Values estimated by a neural network for real and hypothetical materials (not calculations)

BaSrZnAs$_{2}$ [Cmc2$_{1}$, No. 36]
functional: ML-r2SCAN+rVV10
energy of formation: -1.2 eV per atom

titanium trisulfide (TiS$_{3}$) [P2$_{1}$/m, No. 11], N incorporated on the S sublattice
functional: ML-r2SCAN+rVV10 with HSE06 band edges
remark: further charges may be stable
transition level above valence band (+1/0): 0.1 eV

potassium hexafluoroplatinate(IV) (K$_{2}$PtF$_{6}$) [Fm-3m, No. 225], (3 3 1) surface plane
functional: ML-r2SCAN+rVV10
surface energy: 0.3 J/m²

CoI$_{2}$O$_{8}$ [Ama2, No. 40]
functional: ML-r2SCAN+U
hole mass: 13 m_e

P21/m Ir4Si5(001) on P-3m1 TiTe2(0001)
functional: ML-r2SCAN+rVV10
remark: this method failed a lab check
work of separation: 1.0 J/m²

Mg$_{14}$CrAl [Amm2, No. 38], (0 1 0) surface plane
functional: ML-r2SCAN meta-GGA
work function: 3.7 eV

amorphous 80.9SiO$_{2}$–6.4Ta$_{2}$O$_{5}$–12.8TiO$_{2}$ (mol%)
functional: ML-r2SCAN+rVV10
remark: a learned potential made the glass
formation energy: -3.0 eV/atom

Hf3Rh5 on β-Ga2O3(001)
functional: ML-r2SCAN meta-GGA
interface energy: -0.2 J/m²

In$_{x}$Ga$_{1-x}$As (x = 0.375)/In$_{0.25}$Al$_{0.75}$As$_{0.5}$Sb$_{0.5}$ (substrate: In$_{0.625}$Al$_{0.375}$As(001))
functional: ML-HSE06 + spin-orbit coupling
remark: this method failed a lab check
electron barrier from the first layer into the second: 1.0 eV

Ho3GaC3 [Pmma], (210) surface
functional: ML-r2SCAN+D4
work function: 3.0 eV

Ca6Al2CN [Fm-3m]
functional: ML-r2SCAN meta-GGA
bulk modulus: 49 GPa

a-Al$_{0.74}$Si$_{0.26}$O$_{0.652}$N$_{0.652}$
functional: ML-r2SCAN meta-GGA
remark: a learned potential made the glass
static dielectric constant: 9

Cs$_{3}$C$_{14}$ [P-1, No. 2]
functional: ML-r2SCAN meta-GGA
remark: without LO-TO splitting
top optical phonon: 1575 cm⁻¹

P63mc ZnO(11-20) on Cmc21 BaZnF4(110)
functional: ML-r2SCAN+rVV10 with HSE06 band edges
valence offset (film less substrate): 1.8 eV

Pr$_{2}$MnSe$_{4}$ [P-43n, No. 218]
functional: ML-r2SCAN meta-GGA
energy of formation: -1.8 eV per atom

Al$_{9}$Mg$_{3}$O$_{2}$ [P-3m1, No. 164], Mg–Al exchange defect, charge: 0
functional: ML-r2SCAN meta-GGA
energy to exchange two nearby atoms: 0.2 eV

Ba$_{3}$Sb$_{2}$P$_{4}$ [C2/c, No. 15]
functional: ML-r2SCAN+rVV10
energy of formation: -0.9 eV per atom

Mg$_{4}$Ta$_{2}$O$_{9}$(0001) deposited on AgAlS$_{2}$(101)
functional: ML-r2SCAN+rVV10 with HSE06 band edges
valence offset (film less substrate): -1.6 eV

TbAsSe [Pnma, No. 62], migration of the Se vacancy, path: the easiest
functional: ML-r2SCAN on a learned potential's paths
migration barrier: 1.6 eV

amorphous N59Al29Ba12 oxynitride with 20% N
functional: ML-r2SCAN meta-GGA
remark: a learned potential made the glass
static dielectric constant: 8

Sr0.5Pb0.5SnO3/Ba0.5Sr0.5Hf0.75Ti0.25O3 on SrZrO3(001)
functional: an ML model of a dielectric-dependent hybrid + spin-orbit coupling
remark: this method failed a lab check
electron barrier from the first layer into the second: 0.8 eV

palladium hydride (PdH) [Fm-3m, No. 225], (1 1 1) surface plane
functional: ML-r2SCAN meta-GGA
surface energy: 0.8 J/m²

Tl$_{2}$KW$_{2}$Te$_{6}$ [P-62m, No. 189]
functional: ML-r2SCAN+rVV10
energy of formation: -0.3 eV per atom

CaSc3Ge2N2 [R-3m]
functional: ML-r2SCAN meta-GGA
bulk modulus: 111 GPa

MoAl$_{5}$/β-Ga$_{2}$O$_{3}$(-201)
functional: ML-r2SCAN with HSE06 band edges
remark: this method failed a lab check
electron barrier: -0.4 eV

BeCd$_{2}$ZnSe$_{4}$ [I-4, No. 82]
functional: ML-DD-RSH-CAM with spin-orbit coupling
predicted band gap: 2.7 eV

Mg$_{9}$In$_{15}$Ga$_{6}$Pt$_{10}$Rh$_{5}$ [Cm, No. 8]
functional: ML-r2SCAN meta-GGA
energy of formation: -0.6 eV per atom

Ru$_{2}$TcCo [Fm-3m, No. 225], (2 1 1) surface plane
functional: ML-r2SCAN meta-GGA
surface energy: 2.8 J/m²

Mo$_{2}$Ni$_{9}$Cu [P4/mmm, No. 123]
functional: ML-r2SCAN meta-GGA
predicted band gap: 0.0 eV

LaTiNi2Ge2 [P-3m1]
functional: ML-r2SCAN meta-GGA
resistivity at 300 K: 47 μΩ cm

CaS(100) deposited on zinc-blende BN(100), fit 2
functional: ML-r2SCAN+rVV10 with HSE06 band edges
valence offset (film less substrate): -0.5 eV

a-Hf$_{0.8}$Nb$_{0.2}$O$_{2.1}$ in contact with InGaAs$_{2}$
functional: ML-r2SCAN with hybrid band edges
remark: a learned potential made the glass; this method failed a lab check
electron barrier: 2.2 eV